Surrogate-model predictions for real and hypothetical materials.

* Sc4TaB5 (space group I4/m): ML-DFT (r2SCAN) incompressibility 140 GPa
* Rh4Ni2As2N (space group P4/mmm): ML-DFT (r2SCAN) incompressibility 222 GPa
* MgB2S4 (space group R-3): ML-r2SCAN+rVV10 incompressibility 44 GPa
* intermetallic Hf2PdAu3 (space group No. 99): ML-DFT-PBEsol incompressibility 181 GPa
* strontium zinc tin selenide (SrZn2SnSe4) (space group No. 10): ML-r2SCAN+rVV10 incompressibility 54 GPa
* titanium vanadium beryllium germanide (Ti35VBeGe35) (space group No. 1): ML-DFT (r2SCAN) incompressibility 132 GPa
* Mg7Ga2Si3SnO18 (space group No. 167): ML-DFT (r2SCAN) incompressibility 157 GPa
* Sc4ZrC3SbHF (space group P63mc): ML-DFT (r2SCAN) incompressibility 125 GPa
* scandium gallium phosphide (Sc4Ga3P) (space group No. 25): ML-DFT (r2SCAN) incompressibility 89 GPa
* Sn4Cr3Zn8MnO24 (space group No. 7): ML-r2SCAN+U incompressibility 192 GPa
* potassium hydride (KH) (space group No. 221): ML-r2SCAN+rVV10 incompressibility 18 GPa
* thallium neodymium oxide (TlNdO4) (space group No. 13): ML-DFT (r2SCAN) incompressibility 127 GPa
* technetium rhodium arsenide (TcRhAs) (space group No. 62): ML-DFT (LDA) incompressibility 256 GPa
* intermetallic Sr6Y12SnPt9 (space group No. 204): ML-DFT (r2SCAN) incompressibility 54 GPa
* intermetallic Nb8Ir23Pt (space group No. 123): ML-DFT (r2SCAN) incompressibility 337 GPa
* rubidium potassium titanium sulfide (Rb4K2Ti2S7) (space group No. 14): ML-DFT (r2SCAN) incompressibility 19 GPa
* intermetallic La8Ir3Pt2Rh3 (space group No. 87): ML-DFT (r2SCAN) incompressibility 84 GPa
* PuNi3-type Ni3Y: ML-DFT (r2SCAN) incompressibility 145 GPa
* Zr4SiC3 (space group No. 166): ML-DFT (r2SCAN) incompressibility 186 GPa
* Yb2Ag2Al (space group Fdd2): ML-DFT (r2SCAN) incompressibility 58 GPa
* Y6Be8Mg3Ge2N16 (space group No. 164): ML-DFT (r2SCAN) incompressibility 175 GPa
* LuSeCl (space group No. 160): ML-r2SCAN+rVV10 incompressibility 26 GPa
* Ge10H6C5N12 (space group Pca21): ML-r2SCAN+rVV10 incompressibility 29 GPa
* titanium yttrium iron arsenide (Ti7Y8FeAs16) (space group No. 2): ML-DFT (r2SCAN) incompressibility 94 GPa